Estimated by a model fitted to DFT

compound  space group  system  functional  migration barrier [eV]
ZnO  P63mc  K migration by the vacancy mechanism, wurtzite, on Zn's site, paired with a vacancy of Zn, charge -3  ML-estimated r2SCAN  1.43
α-quartz silicon dioxide  P3221  hydrogen hopping between interstitial positions, charge state +1  estimated r2SCAN  0.46
hexagonal boron nitride  P63/mmc  iodine hopping between interstitial positions, charge state +1  estimated r2SCAN  0.2
zinc-blende ZnTe  F-43m  arsenic hopping between interstitial positions, charge state 0  ML-estimated r2SCAN  0.39